Estimates from a network trained on simulations for materials that may not exist (not first-principles results)

* Ti$_{2}$AgAl$_{3}$ in #166: ML-DFT (r2SCAN) elastic stiffness constant C$_{13}$ 67 GPa
* Na$_{7}$Sc$_{7}$NbV$_{7}$Te$_{22}$ in #166: ML-hybrid DFT (HSE06) estimated lowest direct bandgap including spin-orbit interaction 0.9 eV
* Ag2TbYSe4 in P2/m: ML-r2SCAN+rVV10 SOC-corrected cohesive energy 4.6 eV/atom
* SrHf$_{2}$S in #194, (10-10)-oriented surface: ML-DFT (r2SCAN) mean in-plane tensile surface stress 0.7 N/m
* ZnGa$_{14}$GeN$_{16}$ in #25: ML-r2SCAN shifted to the HSE06 gap index of refraction along c at a wavelength of 589 nm 2.3
* Rb$_{2}$SeI$_{4}$ in #139: ML-r2SCAN+rVV10 shifted to the HSE06 gap refractive index extrapolated to infinite wavelength 2.1
* LiBiS$_{2}$ in #166: ML-r2SCAN+rVV10 and r2SCAN electron polaron binding energy 47 meV
* Nb$_{4}$Co$_{5}$Ag in #123: ML-DFT (r2SCAN) minimum plasma frequency 1.5 eV